Formula; Symmetry; Theory; Remark; Result
interface of Ba0.5Pb0.5TiO3 with silver niobate (substrate: BaSn0.25Ti0.75O3(001)); -; an ML model of a dielectric-dependent hybrid+SOC; this method failed a lab check; valence band lineup (Ba0.5Pb0.5TiO3 measured from AgNbO3) 0.03 eV
tungsten disilicide (001) covered by barium (110); -; ML-r2SCAN+rVV10; this method failed a lab check; interfacial work of separation 2.16 J/m²
rhombohedral VFe3Ni9Ir3; R-3m; ML-DFT (r2SCAN); -; predicted band gap 0.00 eV
trigonal Ca2Si3S; P-3m1; ML-DFT (r2SCAN); -; predicted band gap 0.04 eV